ML-r2SCAN+rVV10 with HSE06 band edges predicts that Au on Cd's site in MgCd3Te4 in I-42m (in the growth that favours it most) (remark: further charges may be stable) has a formation energy with Fermi level in mid gap of 0.77 eV. ML-r2SCAN with HSE06 band edges predicts that Al_Be in KBePO4 in Pna2_1 (in the growth limit that most favours this defect) (remark: further charges may be stable) has a formation energy with Fermi level in mid gap of 0.16 eV. an ML model of the study of a defect (r2SCAN, against HSE06's band edges) gives Zn_i in ordered Ba0.5Sr0.5O in R-3m (remark: further charges may be stable) a defect's formation energy in mid-gap, under the growth that favours it of 1.01 eV. an ML model of the study of a defect (r2SCAN, against HSE06's band edges, with one trapped carrier's self-interaction removed) predicts that Al_Ti in TiSi2O6 in C2/c (remark: further charges may be stable) has a defect's formation energy in mid-gap, under the growth that favours it of 0.61 eV. ML-r2SCAN with HSE06 band edges predicts that C_O in sanmartinite (ZnWO4) (in the growth limit that most favours this defect) (remark: further charges may be stable) has a formation energy with Fermi level in mid gap of 3.16 eV. ML-r2SCAN with HSE06 band edges predicts that Va_Cu in stannite-type Cu2MgSnS4 (in the growth limit that most favours this defect) (remark: further charges may be stable) has a formation energy with Fermi level in mid gap of 0.53 eV. an ML model of the study of a defect (r2SCAN+rVV10, against HSE06's band edges) predicts that In_Te in ordered Cd0.5Zn0.5Te in I-42d (remark: further charges may be stable) has a defect's formation energy in mid-gap, under the growth that favours it of 2.20 eV. ML-r2SCAN with HSE06 band edges gives Co_i in Co2Ge3O8 in Pmn2_1 (in the growth limit that most favours this defect) (remark: further charges may be stable) a formation energy with Fermi level in mid gap of 1.88 eV. an ML model of the study of a defect (r2SCAN, against HSE06's band edges) gives N_i in YF3 in Pnma (remark: further charges may be stable) a defect's formation energy in mid-gap, under the growth that favours it of 6.49 eV. an ML model of the study of a defect (r2SCAN+rVV10, against HSE06's band edges, with one trapped carrier's self-interaction removed) gives Ba_Cs in Cs4RbCuO2Se in P4/mmm (remark: further charges may be stable) a defect's formation energy in mid-gap, under the growth that favours it of 0.82 eV. ML-r2SCAN+rVV10 with HSE06 band edges predicts that Va_Mg in MgRuSe4 in P2_1/c (in the growth limit that most favours this defect) (remark: further charges may be stable) has a formation energy with Fermi level in mid gap of 0.72 eV. an ML model of the study of a defect (r2SCAN, against HSE06's band edges) predicts that Gd_In in MgInSiN3 in Pna2_1 (remark: further charges may be stable) has a defect's formation energy in mid-gap, under the growth that favours it of 0.37 eV. ML-r2SCAN with HSE06 band edges gives B vacancy in Cu2AlBS4 in I-4 (in the growth that favours it most) (remark: further charges may be stable) a formation energy with Fermi level in mid gap of 1.19 eV. ML-r2SCAN with HSE06 band edges predicts that K_Ba in Ba2TiNb4O14 in P-1 (in the growth limit that most favours this defect) (remark: further charges may be stable) has a formation energy with Fermi level in mid gap of 0.53 eV. ML-r2SCAN+rVV10 with HSE06 band edges predicts that Te_Mg in ordered MgTe0.5Se0.5 in R3m (in the growth limit that most favours this defect) (remark: further charges may be stable) has a formation energy with Fermi level in mid gap of 2.16 eV. ML-r2SCAN+rVV10 with HSE06 band edges predicts that Zn on Hg's site in HgZnS2 in Pna21 (in the growth that favours it most) (remark: further charges may be stable) has a formation energy with Fermi level in mid gap of 0.00 eV. ML-r2SCAN with HSE06 band edges gives Mg_Al in ordered In0.25Al0.75As in P-43m (in the growth limit that most favours this defect) (remark: further charges may be stable) a formation energy with Fermi level in mid gap of 0.15 eV. ML-r2SCAN+rVV10 with HSE06 band edges predicts that Pb_Bi in BiScS3 in P2_1/m (in the growth limit that most favours this defect) (remark: further charges may be stable) has a formation energy with Fermi level in mid gap of 0.15 eV. ML-r2SCAN with HSE06 band edges predicts that O on S's site in SiS2 in I-42d (in the growth that favours it most) (remark: further charges may be stable) has a formation energy with Fermi level in mid gap of 0.64 eV. ML-r2SCAN with HSE06 band edges predicts that Cl_O in β-ZnC2O4 (in the growth limit that most favours this defect) (remark: further charges may be stable) has a formation energy with Fermi level in mid gap of 2.25 eV. an ML model of the study of a defect (r2SCAN, against HSE06's band edges) gives interstitial H in CdIn2GeTe2Pd2S8 in I-4 (remark: further charges may be stable) a defect's formation energy in mid-gap, under the growth that favours it of 0.74 eV. ML-r2SCAN+rVV10 with HSE06 band edges predicts that As vacancy in Sr2CaAl2As4 in C2/m (in the growth that favours it most) (remark: further charges may be stable) has a formation energy with Fermi level in mid gap of 0.79 eV. an ML model of the study of a defect (r2SCAN, against HSE06's band edges) gives In on Ru's site in Ru2SeS3 in P21 (remark: further charges may be stable) a defect's formation energy in mid-gap, under the growth that favours it of 1.47 eV. ML-r2SCAN with HSE06 band edges predicts that Va_Cd in ordered Zn0.8Cd0.2S in I-4m2 (in the growth limit that most favours this defect) (remark: further charges may be stable) has a formation energy with Fermi level in mid gap of 1.29 eV.